Provenance: each value below was estimated by a machine-learned model emulating the named method, and none was calculated or measured. Some random noise has been added.

Note that the ML-estimated r2SCAN relaxed work of separation (impurity left on the energetically preferred surface) for a layer of Ir(111) on a substrate of β-YF3-type YF3(111) with 8.4e14 H atoms per square centimetre sandwiched between them (remark: not checked against measurements) is 0.1 J/m2.
Note on Nb(110) on Ta-ended tungsten carbide-type TaN(0001) with 11.4 atoms of Cl per square nanometre where the two meet (remark: this method has passed no lab check, and failed one on pairs that react): relaxed work of separation with ML-estimated r2SCAN+rVV10 is about 0.8 J/m2.
Going by ML-estimated r2SCAN+rVV10, the work of separation (relaxed, with the impurity staying on whichever surface gives the lower energy) for the TiN(001)/NiSi2(110) (fluorite structure) junction incorporating S at a dose of 9.8e14 cm^-2 (remark: this method has passed no lab check, and failed one on pairs that react) should be about 1.6 J/m2.
The relaxed adhesion energy (work per area to split the interface, minimized over which surface keeps the impurity) for Cu(111)/rhombohedral MoB2-type MoB2(10-14) with 2.9 atoms of C per square nanometre between film and substrate (remark: this method has passed no lab check, and failed one on pairs that react), according to ML-estimated r2SCAN+rVV10, is 2.5 J/m².
With the ML-estimated r2SCAN+rVV10 functional, the relaxed work of separation for the interface between RuAl(110) and fluorite-type CaF2(110) containing S at a coverage of 0.42 ML (remark: this method failed a lab check: a work of adhesion's change between two substrates) works out to about 0.5 J/m².
Turning to the Pd(001)/MgO(110) (rock salt structure) junction incorporating 10.0 C atoms per square nanometre (remark: not checked against measurements), the ML-estimated r2SCAN relaxed adhesion energy (work per area to split the interface, minimized over which surface keeps the impurity) amounts to 1.0 J/m2.
ML-estimated r2SCAN+rVV10 puts the relaxed work of separation (cost per unit area of detaching the film, with the impurity on the more favourable face) for Si-ended CoSi(111) (FeSi structure) covered first with 7.5e14 S atoms per square centimetre and then with Sb(0001) (remark: this method has passed no lab check, and failed one on pairs that react) at about 0.5 J/m2.
